Machine-learning estimates, not calculations

PtSi(100) with a PaN(111) overlayer was studied in ML-r2SCAN+rVV10, where its work of separation equals 4.37 J/m².
Within ML-r2SCAN+rVV10, FePd(001) with a PdGa(100) overlayer is found to have a work of separation of 3.39 J/m².
IrF3(0001) with a NbIr(101) overlayer was studied in ML-r2SCAN+rVV10 (remark: this method failed a lab check: work of separation), where its work of separation equals 3.46 J/m².
Within ML-r2SCAN+rVV10, TaS3(10-2) with an In(110) overlayer is found to have a work of separation of 0.46 J/m².
Within ML-r2SCAN+rVV10, Fm-3m ThSe(100) on P63/mmc LaSeF(10-14) (remark: this method failed a lab check: work of separation) is found to have a work of separation of 1.03 J/m².
ZnGeO3(0001) with a rhombohedral Al2O3(0001) overlayer was studied in ML-r2SCAN+rVV10, where its work of separation equals 2.14 J/m².
Within ML-r2SCAN+rVV10, ZnCN2(110) with a SrZnF4(101) overlayer is found to have a work of separation of 0.98 J/m².
Within ML-r2SCAN+rVV10, Ge(110) with a β-Co(110) overlayer (remark: this method failed a lab check: work of separation) is found to have a work of separation of 3.09 J/m².